Properties predicted by machine learning for known or invented materials

With ML-r2SCAN, we obtain for NiZn/diamond(110) an energy per unit interface area of 4.13 J/m^2.

With ML-r2SCAN, we obtain for VCoSi/CdS(0001̄) an energy per unit interface area of 1.24 J/m^2.

With ML-r2SCAN, we obtain for Ni₂P/GaN(0001) an energy per unit interface area of 1.31 J/m^2.

With ML-r2SCAN, we obtain for YIr/BP(001) an energy per unit interface area of 0.21 J/m^2.

With ML-r2SCAN, we obtain for VZn₃/Si(100), with segregated Ir an energy per unit interface area of 0.54 J/m^2.

Calculations on Ni₂In₃/InGaP₂(110) with ML-r2SCAN yield an energy per unit interface area of 0.83 J/m^2.

Calculations on PdPb₂/β-Ga₂O₃(100) with ML-r2SCAN yield an energy per unit interface area of 1.01 J/m^2.

Calculations on Ni₂In₃/BeTe(001) with ML-r2SCAN yield an energy per unit interface area of 0.78 J/m^2.

Calculations on ZrAl3 on GaSb(001) with ML-r2SCAN yield an energy per unit interface area of 1.02 J/m^2.

With ML-r2SCAN, we obtain for W5Si3 on Ge(111) an energy per unit interface area of 1.44 J/m^2.

Calculations on NbTe₂/AlN(0001̄) with ML-r2SCAN yield an energy per unit interface area of 1.93 J/m^2.

Calculations on HfAl₃/AlGaN₂(0001) with ML-r2SCAN yield an energy per unit interface area of 0.56 J/m^2.

Calculations on PdSi on BeTe(110) with ML-r2SCAN yield an energy per unit interface area of 0.98 J/m^2.

Calculations on BePd/AlGaN₂(0001) with ML-r2SCAN yield an energy per unit interface area of 0.67 J/m^2.

Calculations on YGa6 on AlAs(110) with ML-r2SCAN yield an energy per unit interface area of 0.29 J/m^2.

With ML-r2SCAN, we obtain for AuCu₃/AlSb(001) an energy per unit interface area of 0.61 J/m^2.

With ML-r2SCAN, we obtain for YSn₃/H-terminated diamond(111) an energy per unit interface area of -0.56 J/m^2.

Calculations on MoRh₃/InGaP₂(110) with ML-r2SCAN yield an energy per unit interface area of 0.18 J/m^2.

Calculations on V₂C/GaP(100) with ML-r2SCAN yield an energy per unit interface area of 1.18 J/m^2.

With ML-r2SCAN, we obtain for NiAs/InP(110) an energy per unit interface area of 0.79 J/m^2.

With ML-r2SCAN, we obtain for ZrGe₂/SiGe(100) an energy per unit interface area of 0.96 J/m^2.

With ML-r2SCAN, we obtain for TiNi3 on Ge(111) an energy per unit interface area of 0.91 J/m^2.

Calculations on Zr₂Ag/SiGe(100) with ML-r2SCAN yield an energy per unit interface area of -1.09 J/m^2.

Calculations on ZrIr₂/β-Ga₂O₃(100) with ML-r2SCAN yield an energy per unit interface area of -0.51 J/m^2.